Predictions of a model fitted to DFT (not calculations)

ML-r2SCAN+rVV10 shifted to the HSE06 gap run on antimony pentafluoride (SbF5) [Cc] finished: birefringence in the long-wavelength limit = 0.027
ML-r2SCAN shifted to the HSE06 gap run on LiBaIrF6 [P21/c] finished: birefringence in the long-wavelength limit = 0.015
ML-r2SCAN+rVV10 shifted to the HSE06 gap run on As1 Ga1 Ge1 Te1 [P3m1] finished: birefringence in the long-wavelength limit = 0.18
ML-r2SCAN+U shifted to the HSE06 gap run on O4 Pa1 Pu1 [I4_1/amd] finished: birefringence in the long-wavelength limit = 0.11
ML-r2SCAN shifted to the HSE06 gap run on Bi2 Dy1 I1 O4 [P4/mmm] finished: birefringence in the long-wavelength limit = 0.10
ML-r2SCAN shifted to the HSE06 gap run on Sr6CaTh(BO3)6 [R-3] finished: birefringence in the long-wavelength limit = 0.015
ML-r2SCAN+rVV10 shifted to the HSE06 gap run on Ba1 La1 Na2 Se4 [P2/m] finished: birefringence in the long-wavelength limit = 0.25
ML-r2SCAN+U shifted to the HSE06 gap run on MnH10C8O12 [P-1] finished: birefringence in the long-wavelength limit = 0.4